# Predictions of a model fitted to DFT for possibly hypothetical materials

MoIr3Ga4Al4 [R3m] by ML-DFT (r2SCAN) -> plasmonic quality −ε1/ε2 at 633 nm 0.0